Surrogate-model predictions

4H-SiC (space group P63mc), P on Si's site next to Pd on C's site by estimated HSE06 -> binding energy for P(Si)[+1] + Pd(C)[+1] ⇌ (P(Si)-Pd(C))[+2] (energy released on pairing) 0.1 eV
monoclinic HfO2 (space group P21/c), vacancy of Hf next to interstitial Cu by ML-estimated HSE06 -> binding energy for V(Hf)[−4] + Cu(i)[+1] ⇌ (V(Hf)-Cu(i))[−3] (energy released on pairing) 3.21 eV
wurtzite gallium(III) nitride (space group No. 186), N monovacancy next to O at an interstitial site (V(N)–O(i)) by ML-HSE06 -> binding energy for n-type limit, EF = Ec (energy released on pairing) 2.72 eV